Machine-learning estimates, not calculations

At the ML-HSE06 level, the first-neighbour pair formed by the N interstitial and Y substituting for Ga in wurtzite GaN (space group P63mc) (remark: shallow levels aren't counted) shows a +1/0 ionization level above the VBM of 1.71 eV. According to ML-HSE06, a single O vacancy as a nearest neighbour of the C_i defect in baddeleyite (ZrO2) (remark: shallow levels aren't counted) has an energy of the +6/+4 transition above the valence band top of 2.04 eV. At the surrogate HSE06 level, the first-neighbour pair formed by Cl occupying one P site and the Re-on-Ga substitution in zinc-blende GaP (space group F-43m) (remark: shallow levels aren't counted) shows a ε(+1/0) above the valence band maximum of 1.53 eV. According to surrogate HSE06, the nearest-neighbour pair of the F_O substitutional defect and the Fe-on-Be substitution in wurtzite BeO (remark: shallow levels aren't counted) has an energy of the +2/+1 transition above the valence band top of 2.34 eV. According to ML-predicted HSE06, the As_O-Sc_Si pair in zircon-type ZrSiO4 (remark: shallow levels aren't counted) has an energy of the 0/-1 transition above the valence band top of 3.24 eV. At the ML-HSE06 level, the As-on-Zn substitution next to Ta substituting for Zn in B4 ZnO (remark: shallow levels aren't counted) shows a transition level above valence band (+3/+2) of 1.7 eV. According to surrogate HSE06, a complex of substitutional Ag on the In site and Hf occupying one In site at nearest-neighbour separation in cubic In2O3 (remark: shallow levels aren't counted) has a transition level above valence band (0/-1) of 1.09 eV. According to ML-estimated HSE06, the nearest-neighbour pair of one Fe atom in an interstitial position and Ga occupying one Si site in alpha-quartz SiO2 (space group P3221) (remark: shallow levels aren't counted) has a ε(0/-1) referenced to the valence band edge of 5.57 eV. According to surrogate HSE06, a complex of an iron interstitial and a manganese interstitial in monoclinic HfO2 (remark: shallow levels aren't counted) has a ε(+2/+1) referenced to the valence band edge of 3.1 eV. According to ML-HSE06, the 1NN complex of the Be_i defect with an extra O atom between lattice sites in hexagonal La2O3 (space group P-3m1) (remark: shallow levels aren't counted) has a location of ε(+3/+2) above the valence band edge of 0.27 eV. According to ML-HSE06, an Ag atom occupying a Ce site paired with Sn on the Ce site in ceria (CeO2) (space group Fm-3m) (remark: shallow levels aren't counted) has a location of ε(0/-1) above the valence band edge of 0.87 eV. At the ML-estimated HSE06 level, W on the B sublattice as a nearest neighbour of substitutional Be on the B site in c-BN (remark: shallow levels aren't counted) shows a transition level above valence band (+1/0) of 3.16 eV. At the ML-predicted HSE06 level, the In_Sc-Li_i pair in bixbyite Sc2O3 (remark: shallow levels aren't counted) shows a transition level above valence band (+1/-1) of 5 eV. At the ML-predicted HSE06 level, Y on the Hf site next to interstitial Zr in Hf0.5Zr0.5O2 in hafnia's polar orthorhombic form, with Hf and Zr in alternate (001) planes (remark: shallow levels aren't counted) shows a transition level above valence band (-2/-3) of 5.32 eV. According to ML-predicted HSE06, Sn replacing a Hf atom beside Fe replacing a Hf atom in HfSiO4 (space group I41/amd) (remark: shallow levels aren't counted) has a -2/-4 thermodynamic level (from VBM) of 5.78 eV. At the surrogate HSE06 level, the nearest-neighbour pair of the O_i defect and Pd on the Si sublattice in silicon (remark: shallow levels aren't counted) shows a 0/-1 charge-state transition energy above the VBM of 0.94 eV. According to ML-estimated HSE06, N on O's site next to Sr on Y's site in bixbyite Y2O3 (remark: shallow levels aren't counted) has a transition level for -1/-2 relative to the VBM of 2.96 eV. According to surrogate HSE06, substitutional Ba on the B site next to As occupying one B site in zinc-blende BAs (remark: shallow levels aren't counted) has a transition level above valence band (+2/+1) of 0.38 eV. According to estimated HSE06, Ti on Al's site next to W on Al's site in α-Al2O3 (remark: shallow levels aren't counted) has a ε(+3/+2) above the valence band maximum of 2.86 eV. At the ML-estimated HSE06 level, a nearest-neighbor pair of W on the Al site and a N_As substitution in zinc-blende AlAs (space group F-43m) (remark: shallow levels aren't counted) shows a position of the +1/0 level above the VBM of 1.39 eV. At the estimated HSE06 level, the O_C-Zn_C complex in C (space group Fd-3m) (remark: shallow levels aren't counted) shows a (-1/-2) level measured from the valence band maximum of 4.1 eV. According to ML-predicted HSE06, Be on Cd's site next to C on Te's site in zinc-blende CdTe (remark: shallow levels aren't counted) has a 0/-2 level, VBM-referenced of 0.56 eV. According to ML-HSE06, the 1NN complex of Be at a site normally held by Al with the Al_O substitutional defect in rhombohedral LaAlO3 (space group R-3c) (remark: shallow levels aren't counted) has a ε(+5/+4) above the valence band maximum of 0 eV. At the surrogate HSE06 level, the Fe_Zn-Ga_Zn pair in zinc-blende ZnS (remark: shallow levels aren't counted) shows an energy of the +2/+1 transition above the valence band top of 0.15 eV.